Crystal & Space group & Theory & Result \\
\hline
NiPtSi$_{2}$ & P2$_{1}$/m & ML-r2SCAN & resistivity at 300 K 19.9 μΩ cm \\
RbLiPbSe$_{2}$ & C2/m & ML-r2SCAN+rVV10 & hole mass 2.26 m_e \\